Surrogate-model predictions

Pm-3m TbHg(100) on Fm-3m SrF2(111) was studied in ML-r2SCAN+rVV10 (remark: this method failed a lab check: work of separation), where its work of separation per unit area equals 0.67 J m-2.

Within ML-r2SCAN+rVV10, the TiSi2(010) (Cmcm)/Ag2BaSnS4(001) interface (remark: this method failed a lab check: work of separation) is found to have a work of separation per unit area of 1.71 J m-2.